Estimates, from a fitted model

Columns: ML-estimated formation enthalpy per atom [eV/atom]; ML-estimated atomic volume [Å³ per atom]; ML-estimated incompressibility [GPa]
Sb₂Cu₅: -0.04 15.36 100
Ni₃Co₅: -0.04 11.01 190
BaFe(SiO₃)₂: -2.94 13.35 80
ScCrO2: -2.76 11.38 160
DyHoP2: -1.75 22.3 100
Ge₃W: 0.00 16.01 160
BrNO: 0.08 21.5 9
Rb₂NiBr₄: -1.44 34.6 13
Ir3Au2: 0.21 15.24 260
Ta5Pb3: 0.05 20.3 120
Yb₃LuBi₂Cl₄O₇: -2.77 16.75 73
RhAu: 0.12 15.26 210
Ni₂GeS₄: -0.50 16.72 90
Cs₂TlCd₂Cl₉: -1.51 30.6 15
LiS2: -0.75 17.83 35
K₆Mo₃Se₄O₂₀: -1.76 16.42 26